Machine-learning estimates, not calculations

a rhombohedral thorium(IV) nitride (0001)/cubic gallium arsenide (111)B junction was studied in estimated r2SCAN+rVV10, where its ideal work of separation (W_sep) equals 1.34 J m⁻².

Within estimated r2SCAN+rVV10, a hexagonal zinc oxide (0001)A/cubic cadmium fluoride (111) junction is found to have an ideal work of separation (W_sep) of 1.57 J m⁻².

Within estimated r2SCAN+rVV10, an orthorhombic YCuS2(001)/rhombohedral RbHoS2(11-20) junction is found to have an ideal work of separation (W_sep) of 0.53 J m⁻².

Within estimated r2SCAN+rVV10, a cubic scandium trialuminide (110)/hexagonal Mn5Ge3(10-10) junction is found to have an ideal work of separation (W_sep) of 2.56 J m⁻².